Machine-learning estimates, not calculations

compound, functional, remark, work of separation [J/m²]
cubic PtP₂ (100)/rock-salt MgO (100) interface, ML-predicted r²SCAN+rVV10, -, 0.56
C2/c CaGa4O7(110) on R-3m KLaO2(10-14), ML-predicted r²SCAN+rVV10, -, 1.67
P42/n Zr3Si(110) on Im-3m W(110), ML-predicted r²SCAN+rVV10, -, 4.62
cubic FeNi₃ (100)/tetragonal GeO₂ (100) interface, ML-predicted r²SCAN+rVV10, this method failed a lab check: work of separation, 1.97
cubic TiIr₃ (100)/tetragonal AlInAs₂ (001) [zincblende (100)] interface, ML-predicted r²SCAN+rVV10, this method failed a lab check: work of separation, 2.61
rhombohedral Ni₃S₂ (213̄1)/orthorhombic ThSe₂ (101) interface, ML-predicted r²SCAN+rVV10, this method failed a lab check: work of separation, 0.5
L12 ScRh₃ (100)/orthorhombic IrSi (101) interface, ML-predicted r²SCAN+rVV10, -, 4.42
Re (0001) on top of SrMoO₃ (110), ML-predicted r²SCAN+rVV10, "this method has passed no lab check, and failed one on pairs that react", 2.49
α-Pt₂Si (100)/TaN (101̄0) (P6̄m2) interface, ML-predicted r²SCAN+rVV10, -, 1.49
hexagonal ScB₂ (112̄0)/tetragonal BaS₃ (100) interface, ML-predicted r²SCAN+rVV10, this method failed a lab check: work of separation, 2.56
Mn5Si3-type Y₅Si₃ (101̄0)/tetragonal AgLaOS (102) interface, ML-predicted r²SCAN+rVV10, this method failed a lab check: work of separation, 2.21
chalcopyrite AgAlTe₂ (110)/rhombohedral Sr₂NBr (101̄4) interface, ML-predicted r²SCAN+rVV10, -, 0.69
hexagonal Zr₃Al₃C₅ (0001)/cubic Fe₃O₄ (110) interface, ML-predicted r²SCAN+rVV10, -, 2.55
cubic ZrIr₃ (111)/monoclinic ZnWO₄ (110) interface, ML-predicted r²SCAN+rVV10, this method failed a lab check: work of separation, 1.91
fcc Co (110)/trigonal La₂O₃ (011̄1) interface, ML-predicted r²SCAN+rVV10, this method failed a lab check: work of separation, 1.23
I4/mmm Y2BiO2(103) on Fddd TiSi2(111), ML-predicted r²SCAN+rVV10, -, 1.1